Surrogate-model predictions.

[ML-r2SCAN] BaGaF5 (barium gallium fluoride) [P21] (remark: without LO-TO splitting): highest Γ-point phonon frequency = 592 cm⁻¹
[ML-r²SCAN+U+rVV10] Mn3PtSe8 [R-3m] (remark: without LO-TO splitting): highest Γ-point phonon frequency = 287 cm⁻¹
[ML-r2SCAN] Sr4MoWO10 (strontium molybdenum tungsten oxide) [P-1] (remark: without LO-TO splitting): highest Γ-point phonon frequency = 889 cm⁻¹
[ML-r²SCAN+U] GaAs3O9 [C2/m] (remark: without LO-TO splitting): highest Γ-point phonon frequency = 964 cm⁻¹
[ML-r2SCAN] Ga3Cd4F12 (gallium cadmium fluoride) [Im-3] (remark: without LO-TO splitting): highest Γ-point phonon frequency = 434 cm⁻¹
[ML-r2SCAN] CsCl-type MnV (remark: without LO-TO splitting): highest Γ-point phonon frequency = 251 cm⁻¹
[ML-r2SCAN] Gd3In5O12 (gadolinium indium oxide) [R-3] (remark: without LO-TO splitting): highest Γ-point phonon frequency = 624 cm⁻¹
[ML-r2SCAN] Na3H2F [P-3m1] (remark: without LO-TO splitting): highest Γ-point phonon frequency = 884 cm⁻¹
[ML-r2SCAN] Tl3AuGe4 [P63] (remark: without LO-TO splitting): highest Γ-point phonon frequency = 210 cm⁻¹
[ML-r²SCAN+rVV10] Tl4SnCl6 [Pbam] (remark: without LO-TO splitting): highest Γ-point phonon frequency = 217 cm⁻¹
[ML-PBEsol+U] Gd2TiNi3P2O13 [C2/m] (remark: without LO-TO splitting): highest Γ-point phonon frequency = 1009 cm⁻¹
[ML-r2SCAN] NaScZn2As2O9 [R-3m] (remark: without LO-TO splitting): highest Γ-point phonon frequency = 898 cm⁻¹